Learned estimates of DFT results for real and hypothetical materials

Calculations on melt-quenched amorphous zirconium tantalum hafnium oxide (Ta/(Zr+Ta+Hf) = 0.29, Hf/(Zr+Ta+Hf) = 0.17) with ML-r2SCAN+rVV10 (remark: a learned potential made the glass) yield an elastic modulus of 127 GPa.
With ML-r2SCAN+rVV10, we obtain for melt-quenched amorphous hafnium aluminum magnesium tantalum oxide (Al/(Hf+Al+Mg+Ta) = 0.31, Mg/(Hf+Al+Mg+Ta) = 0.2, Ta/(Hf+Al+Mg+Ta) = 0.15) (remark: a learned potential made the glass) an elastic modulus of 138 GPa.
Calculations on melt-quenched amorphous lanthanum aluminum oxide (La0.69Al0.31O1.5) with ML-r2SCAN+rVV10 (remark: a learned potential made the glass) yield an elastic modulus of 85 GPa.
Calculations on a-W–Cu–Ge (61 at.% W, 23 at.% Cu and 16 at.% Ge) with ML-r²SCAN (remark: a learned potential made the glass; the modulus is about 15% above a fully relaxed glass's) yield an elastic modulus of 166 GPa.
With ML-r2SCAN+rVV10, we obtain for melt-quenched amorphous Si:H (30 at.% H, 2.067 g/cm3) (remark: a learned potential made the glass) an elastic modulus of 77 GPa.
Calculations on amorphous Hf86Te14 oxide with ML-r2SCAN+rVV10 (remark: a learned potential made the glass) yield an elastic modulus of 127 GPa.
Calculations on melt-quenched amorphous Zr–Si (7 at.% Zr and 93 at.% Si, 2.543 g/cm3) with ML-r2SCAN+rVV10 (remark: a learned potential made the glass) yield an elastic modulus of 126 GPa.
With ML-r2SCAN+rVV10, we obtain for melt-quenched amorphous boron lanthanum scandium oxide (B0.38La0.37Sc0.25O1.5) (remark: a learned potential made the glass) an elastic modulus of 84 GPa.
Calculations on amorphous As35Zn36Te16Se13 with ML-r2SCAN+rVV10 (remark: a learned potential made the glass) yield an elastic modulus of 38.0 GPa.
Calculations on melt-quenched amorphous tellurium barium titanium oxide (Ba/(Te+Ba+Ti) = 0.21, Ti/(Te+Ba+Ti) = 0.08) with ML-r2SCAN+rVV10 (remark: a learned potential made the glass) yield an elastic modulus of 38.8 GPa.
With ML-r2SCAN+rVV10, we obtain for melt-quenched amorphous SiAlYON (19.8 at.% Si, 14.9 at.% Al, 2.6 at.% Y, 56.4 at.% O and 6.3 at.% N) (remark: a learned potential made the glass) an elastic modulus of 108 GPa.
With ML-r2SCAN+rVV10, we obtain for melt-quenched amorphous InLaON (42.3 at.% In, 3.2 at.% La, 27.3 at.% O and 27.3 at.% N) (remark: a learned potential made the glass) an elastic modulus of 98 GPa.
Calculations on amorphous Bi73Zr27 oxide with ML-r2SCAN+rVV10 (remark: a learned potential made the glass) yield an elastic modulus of 56 GPa.
With ML-r2SCAN+rVV10, we obtain for melt-quenched amorphous In–As–Te–Se (2 at.% In, 18 at.% As, 52 at.% Te and 28 at.% Se) (remark: a learned potential made the glass) an elastic modulus of 17.7 GPa.
Calculations on melt-quenched amorphous ITZO (In:Sn:Zn = 50:26:24) with ML-r2SCAN+rVV10 (remark: a learned potential made the glass) yield an elastic modulus of 111 GPa.
Calculations on melt-quenched amorphous Sn–Ge–Sb–Se (14 at.% Sn, 6 at.% Ge, 12 at.% Sb and 68 at.% Se) with ML-r2SCAN+rVV10 (remark: a learned potential made the glass) yield an elastic modulus of 19.2 GPa.
With ML-r2SCAN+rVV10, we obtain for melt-quenched amorphous tantalum lanthanum oxide (La/(Ta+La) = 0.05) (remark: a learned potential made the glass) an elastic modulus of 90 GPa.
With ML-r2SCAN+rVV10, we obtain for melt-quenched amorphous La–Ti–Se (37 at.% La, 31 at.% Ti and 32 at.% Se) (remark: a learned potential made the glass) an elastic modulus of 54 GPa.
With ML-r2SCAN+rVV10, we obtain for melt-quenched amorphous niobium silicon zirconium oxide (Si/(Nb+Si+Zr) = 0.16, Zr/(Nb+Si+Zr) = 0.07) (remark: a learned potential made the glass) an elastic modulus of 66 GPa.
Calculations on melt-quenched amorphous W–N (78 at.% W and 22 at.% N) with ML-r²SCAN (remark: a learned potential made the glass; the modulus is about 15% above a fully relaxed glass's) yield an elastic modulus of 238 GPa.
Calculations on melt-quenched amorphous Lu–N–H (67 at.% Lu, 25 at.% N and 8 at.% H, 2.640 g/cm3) with ML-r2SCAN+rVV10 (remark: a learned potential made the glass) yield an elastic modulus of 108 GPa.
Calculations on melt-quenched amorphous Te-Sn-O (cation ratio Te:Sn = 84:16) with ML-r2SCAN+rVV10 (remark: a learned potential made the glass) yield an elastic modulus of 50.0 GPa.
Calculations on amorphous Te39Si31Mo30 oxide with ML-r2SCAN+rVV10 (remark: a learned potential made the glass) yield an elastic modulus of 49.0 GPa.
With ML-r2SCAN+rVV10, we obtain for amorphous Zr61Co25B14 oxide (remark: a learned potential made the glass) an elastic modulus of 121 GPa.
With ML-r2SCAN+rVV10, we obtain for melt-quenched amorphous tellurium niobium phosphorus oxide (Nb/(Te+Nb+P) = 0.24, P/(Te+Nb+P) = 0.11) (remark: a learned potential made the glass) an elastic modulus of 53 GPa.
Calculations on melt-quenched amorphous Ta–Th–Nb–N (68 at.% Ta, 19 at.% Th, 7 at.% Nb and 6 at.% N) with ML-r²SCAN (remark: a learned potential made the glass; the modulus is about 15% above a fully relaxed glass's) yield an elastic modulus of 100 GPa.
With ML-r2SCAN+rVV10, we obtain for amorphous La45N30H25 at 2.492 g/cm³ (remark: a learned potential made the glass) an elastic modulus of 80 GPa.
With ML-r2SCAN+rVV10, we obtain for melt-quenched amorphous tin magnesium lead zinc oxide (Mg/(Sn+Mg+Pb+Zn) = 0.32, Pb/(Sn+Mg+Pb+Zn) = 0.19, Zn/(Sn+Mg+Pb+Zn) = 0.05) (remark: a learned potential made the glass) an elastic modulus of 92 GPa.
Calculations on melt-quenched amorphous Ag–Ge–Te–S (50 at.% Ag, 21 at.% Ge, 12 at.% Te and 17 at.% S) with ML-r2SCAN+rVV10 (remark: a learned potential made the glass) yield an elastic modulus of 42.8 GPa.
Calculations on melt-quenched amorphous In–Si–Te (8 at.% In, 18 at.% Si and 74 at.% Te) with ML-r2SCAN+rVV10 (remark: a learned potential made the glass) yield an elastic modulus of 18.1 GPa.
With ML-r2SCAN+rVV10, we obtain for melt-quenched amorphous C:H (53 at.% H, 1.626 g/cm3) (remark: a learned potential made the glass) an elastic modulus of 69 GPa.
With ML-r2SCAN+rVV10, we obtain for melt-quenched amorphous aluminum magnesium titanium yttrium oxide (Mg/(Al+Mg+Ti+Y) = 0.24, Ti/(Al+Mg+Ti+Y) = 0.19, Y/(Al+Mg+Ti+Y) = 0.11) (remark: a learned potential made the glass) an elastic modulus of 129 GPa.